{"compound": "Cs5AuSn4 intermetallic", "space_group": "R-3, No. 148", "method": "ML-r²SCAN", "static relative permittivity": 12}
{"compound": "Sr5Au2O8 (strontium gold oxide)", "space_group": "I4/mmm, No. 139", "method": "ML-r²SCAN", "static relative permittivity": 13}
{"compound": "Li5Ta3O10 (lithium tantalum oxide)", "space_group": "P-1, No. 2", "method": "ML-r2SCANh", "static relative permittivity": 21}
{"compound": "BiVO4", "space_group": "P2/c", "method": "ML-r2SCAN+U and HSE06", "static relative permittivity": 55}
{"compound": "HfMg3Ge4WO16", "space_group": "C2/m, No. 12", "method": "ML-r²SCAN", "static relative permittivity": 15}
{"compound": "NiGeO3", "space_group": "Pmma, No. 51", "method": "ML-PBEsol+U", "static relative permittivity": 8}
{"compound": "Ca2FeSbO6", "space_group": "Fm-3m, No. 225", "method": "ML-r2SCAN+U and HSE06", "static relative permittivity": 25}
{"compound": "HfGeVO6", "space_group": "P42nm", "method": "ML-r2SCAN+U and HSE06", "static relative permittivity": 37}
{"compound": "CsMnCl3·2H2O", "space_group": "P-1, No. 2", "method": "ML-r2SCAN+U and HSE06", "static relative permittivity": 7}
{"compound": "Co2SnB2AsO10", "space_group": "R-3, No. 148", "method": "ML-r2SCAN+U and HSE06", "static relative permittivity": 10}
{"compound": "Li7PaVO9 (lithium protactinium vanadium oxide)", "space_group": "P3, No. 143", "method": "ML-PBEsol+U", "static relative permittivity": 14}
{"compound": "LaIn2AlS6", "space_group": "C2/c", "method": "ML-r2SCAN and r2SCAN+rVV10", "static relative permittivity": 12}
{"compound": "BaIBr", "space_group": "Pnma", "method": "ML-r²SCAN", "static relative permittivity": 9}
{"compound": "NaBa4Ga2B8O18Br3", "space_group": "P42nm, No. 102", "method": "ML-r2SCAN0", "static relative permittivity": 8}
{"compound": "K3SiO3", "space_group": "C2/m, No. 12", "method": "ML-r2SCAN and r2SCAN+rVV10", "static relative permittivity": 7}
{"compound": "ZnBeS2 (zinc beryllium sulfide)", "space_group": "P-4m2, No. 115", "method": "ML-r²SCAN", "static relative permittivity": 8}